Calculated results with some random noise added

Within approximate HSE06, the first-neighbour pair formed by a vacancy on the Se sublattice and the V_W defect in bulk 2H-WSe2 (remark: a lower state of v_Se–v_W(-1) may be missing; the host may rearrange around v_Se–v_W(-2)) is found to have a depth of the -1/-2 level below the CBM of 0.33 eV.
B on Si's site next to a vacancy of Si in 3C-SiC was studied in approximate HSE06 (remark: B_Si–v_Si(0) can rearrange into a lower defect; B_Si–v_Si can rearrange into a lower defect), where its 0/-1 level below the conduction band minimum equals 1.25 eV.
N on the O site next to a H atom at an interstitial site in rock-salt MgO was studied in approximate HSE06, where its 0/-2 transition level relative to the CBM (downward) equals -0.08 eV.
A vacancy on the Ga sublattice and substitutional N on the O site side by side in InGaZnO4 [P2/m] (an ordered alloy) was studied in approximate HSE06 (remark: the host may rearrange around N_O–v_Ga(+1); the host may rearrange around N_O–v_Ga(0)), where its ε(+1/0) measured down from the conduction band edge equals 0.71 eV.
The nearest-neighbour pair of one Be atom in place of a host Ga atom and an empty Ga lattice site in zinc-blende GaSb was studied in approximate HSE06 (remark: at or just beyond a band edge in HSE06), where its -3/-4 level below the conduction band minimum equals 0.2 eV.
Cl on O's site next to Zn on Cu's site in cuprite Cu2O was studied in approximate HSE06 (remark: the host may rearrange around Cl_O–Zn_Cu(-1)), where its depth of the 0/-1 level below the CBM equals 0.06 eV.
Within approximate HSE06, substitutional Fe on the Ga site next to Ge at a site normally held by Ga in wurtzite GaN is found to have a distance of the +1/0 level below the conduction band of 0.88 eV.
A complex of a Ta_Hf substitution and Zr on the Hf site in HfO2 [Pca21] was studied in approximate HSE06, where its charge transition level (-1/-3) below the conduction band minimum equals 0.57 eV.
Within approximate HSE06, S vacancy in tungstenite (WS2) [P63/mmc] is found to have a transition level below conduction band (0/-1) of 0.26 eV.
An empty Y lattice site paired with the F-on-O substitution at nearest-neighbour distance in cubic Y2O3 was studied in approximate HSE06 (remark: at or just beyond a band edge in HSE06), where its transition level below conduction band (-2/-4) equals 0.01 eV.
Within approximate HSE06, a F_O substitution next to a Sr atom occupying a La site in hexagonal La2O3 is found to have an energy of the +1/0 transition below the conduction band bottom of 5.39 eV.
Within approximate HSE06, Al on Si's site next to La on Hf's site in HfSiO4 [I41/amd] (remark: Al_Si–La_Hf can rearrange into a lower defect) is found to have an energy of the -1/-2 transition below the conduction band bottom of 6.56 eV.
Al at a Si site paired with a Na_i interstitial in alpha-quartz SiO2 [P3221] was studied in approximate HSE06, where its energy of the +1/0 transition below the conduction band bottom equals 7.12 eV.
Within approximate HSE06, the V_N defect with an empty Si lattice site as its nearest neighbour in sinoite (Si2N2O) (remark: v_N–v_Si(-1) can rearrange into a lower defect; v_N–v_Si can rearrange into a lower defect) is found to have a E_C − ε(0/-1) of 4.95 eV.
The 1NN complex of the N interstitial with O at a site normally held by N in wurtzite AlN [P63mc] was studied in approximate HSE06 (remark: O_N–N_i(-2) has rearranged away from the named sites), where its transition level below conduction band (0/-2) equals 2.09 eV.